Estimates for ideal, clean interfaces

Compound & Method & Work of separation [J/m²] \\
\hline
V(100) (Im$\bar{3}$m) on top of AlB$_2$(0001) (P6/mmm) & ML-predicted r2SCAN+rVV10 & 5 \\
NbAu$_2$(11$\bar{2}$0) (P6/mmm) on top of YSi$_2$(10$\bar{1}$1) (P6/mmm) & ML-predicted r2SCAN+rVV10 & 2.7 \\